# Values estimated by a neural network for known or invented materials

Compound  Space group  Theory  Position of the reflectivity dip [nm]
WAu2Cu  P4/mmm  ML-DFT (r2SCAN)  479
Sr2CuZn2  C2/m  ML-DFT (r2SCAN)  497
V15W  Pm-3m  ML-DFT (r2SCAN)  475
HfAgB  Cmcm  ML-DFT (r2SCAN)  477
TbZr7Si2B3Ru2  Pm  ML-DFT (r2SCAN)  469
Y15Ga6Bi2Pd5  Pm  ML-DFT (r2SCAN)  455
ThAlGe  Cmcm  ML-DFT (r2SCAN)  498
YGaGe  P3m1  ML-DFT (r2SCAN)  494
Ag4SnSe5  I4/m  ML-r²SCAN+rVV10  538
TiSe5  Cmcm  ML-r²SCAN+rVV10  449
Mg3AgAl  P3m1  ML-DFT (r2SCAN)  699
Ba3Al  P4/mmm  ML-DFT (r2SCAN)  467
Sc5NiAg4  P4/mmm  ML-DFT (r2SCAN)  514
TiPt4Zn3  Pmma  ML-DFT (r2SCAN)  533
MgFe  P63/mmc  ML-DFT (r2SCAN)  545
Y3Zr2Ge  P4/mmm  ML-DFT (r2SCAN)  470
La8Ir3AuTe4  R-3m  ML-r²SCAN+rVV10  719
Hf3NiRh2Al3  P-62m  ML-DFT (r2SCAN)  562
Cu2MgSbO6  Fm-3m  ML-DFT (r2SCAN)  497
AuSb  Fd-3m  ML-DFT (r2SCAN)  526
FeAl7  Fm-3m  ML-DFT (r2SCAN)  560
Sc2AsS  Cmcm  ML-DFT (r2SCAN)  692
ScZrWAu  F-43m  ML-DFT (r2SCAN)  482
Sc7SiTe4Ru7Rh  I4mm  ML-DFT (r2SCAN)  556
SnTa3S8  P63mc  ML-DFT (r2SCAN)  473
SrThIn2Pd3Rh  Cmcm  ML-r²SCAN+rVV10  472
Mn  Fd-3m  ML-DFT (r2SCAN)  469
Pr2Ga  Pnma  ML-DFT (r2SCAN)  547
NbAg2  Cmme  ML-DFT (r2SCAN)  459
SrCu2Pt4  P42/mnm  ML-DFT (r2SCAN)  518
Hf2Mn3Si4  P21/c  ML-DFT (r2SCAN)  465
Nd2Co5B2  Cmcm  ML-DFT (r2SCAN)  483